Surrogate-model predictions

Crystal, Theory, Remark, Ideal work of separation [J/m^2]
cubic barium oxide (100) covered by cubic rubidium fluoride (100), ML-estimated r2SCAN+rVV10, -, 0.67
cerium(111) coating on tantalum nitride (10−11) (ε-TaN structure), ML-estimated r2SCAN+rVV10, "this method has passed no lab check, and failed one on pairs that react", 3.51